According to ML-DFT-r2SCAN, B4 Ta3 (#71) has an orientation-averaged linear expansion coefficient α(300 K) of 5.2 ppm/K. At the ML-r2SCAN, quasi-harmonic to first order level, Fe3Ir (Pm-3m) shows a r²SCAN orientation-averaged coefficient of linear thermal expansion at 300 K of 9.2 ppm/K.